Surrogate-model predictions

| Compound | Method | Remark | Result |
|---|---|---|---|
| cubic Ta3Al2C(100) on top of cubic BeS(110) | ML-r2SCAN+rVV10 | this method failed a lab check: work of separation | work of interfacial separation 1.3 J m⁻² |
| tetragonal Ti5Si4(100) on top of trigonal CaZn2P2(0001) | ML-r2SCAN+rVV10 | this method failed a lab check: work of separation | work of interfacial separation 2.2 J m⁻² |
| P42/mnm IrO2(110) on I4/mmm La2BiO2(101) | ML-r2SCAN+rVV10 | - | work of interfacial separation 2.5 J m⁻² |
| hexagonal SrCuAs(10-10) on top of cubic InP(110) | ML-r2SCAN+rVV10 | - | work of interfacial separation 1 J m⁻² |
| hexagonal Ru(10-11) on top of orthorhombic Sr2Ge(001) | ML-r2SCAN+rVV10 | this method failed a lab check: work of separation | work of interfacial separation 2.3 J m⁻² |
| CrB-type TaB(010) on top of rhombohedral YOF(0001) | ML-r2SCAN+rVV10 | this method failed a lab check: work of separation | work of interfacial separation 1.3 J m⁻² |
| tetragonal Ba2HfS4(001) on top of scheelite-type SrZnF4(001) | ML-r2SCAN+rVV10 | - | work of interfacial separation 0.6 J m⁻² |
| face-centered cubic Pb(111) on top of half-Heusler NbFeSb(110) | ML-r2SCAN+rVV10 | this method failed a lab check: work of separation | work of interfacial separation 1.6 J m⁻² |
| I4/m Nb5Te4(100) on P4/mbm Hf3Ge2(110) | ML-r2SCAN+rVV10 | - | work of interfacial separation 2.4 J m⁻² |
| tetragonal NbP(103) on top of rhombohedral RbHoS2(10-14) | ML-r2SCAN+rVV10 | this method failed a lab check: work of separation | work of interfacial separation 0.6 J m⁻² |
| C2/c LaNbO4(110) on Pnma MoO3(100) | ML-r2SCAN+rVV10 | - | work of interfacial separation 0.4 J m⁻² |
| anti-ThCr2Si2-type La2BiO2(101) on top of orthorhombic Cu3AsS4(010) | ML-r2SCAN+rVV10 | this method failed a lab check: work of separation | work of interfacial separation 1.4 J m⁻² |
| tetragonal Mo2B(211) on top of cubic BaSnO3(100) | ML-r2SCAN+rVV10 | this method failed a lab check: work of separation | work of interfacial separation 2.5 J m⁻² |
| cubic TiCoSb(110) on top of orthorhombic CaSc2O4(001) | ML-r2SCAN+rVV10 | - | work of interfacial separation 1.3 J m⁻² |
| Pm-3m BaSnO3(100) on Cmce LaOS(201) | ML-r2SCAN+rVV10 | - | work of interfacial separation 1.7 J m⁻² |
| cubic Ag2O(110) on top of monoclinic HfSe3(001) | ML-r2SCAN+rVV10 | - | work of interfacial separation 0.8 J m⁻² |
| monoclinic Nb2Se3(10-1) on top of cubic LaPb3(110) | ML-r2SCAN+rVV10 | - | work of interfacial separation 1 J m⁻² |
| cubic MgAu(100) on top of trigonal SrMg2Sb2(10-11) | ML-r2SCAN+rVV10 | this method failed a lab check: work of separation | work of interfacial separation 1.1 J m⁻² |
| C49-structured HfSi2(101)–Nb(110) interface | ML-r2SCAN+rVV10 | this method has passed no lab check, and failed one on pairs that react | work of separation (WoS) 3.9 J m⁻² |
| monoclinic Cu2SiS3(010) on top of rhombohedral Sb2Te3(0001) | ML-r2SCAN+rVV10 | - | work of interfacial separation 0.3 J m⁻² |
| cubic PtAl(110) on top of cubic ZnGa2O4(110) | ML-r2SCAN+rVV10 | this method failed a lab check: work of separation | work of interfacial separation 2.1 J m⁻² |
| Fm-3m ZrN(100) on P63/mmc VP(10-10) | ML-r2SCAN+rVV10 | - | work of interfacial separation 2.1 J m⁻² |
| D019 Ti3Al(0001) on top of antifluorite Ir2P(110) | ML-r2SCAN+rVV10 | - | work of interfacial separation 4.9 J m⁻² |
| CuAu-I-type MnPt(001) on top of cubic NaCl(100) | ML-r2SCAN+rVV10 | this method failed a lab check: work of separation | work of interfacial separation 0.6 J m⁻² |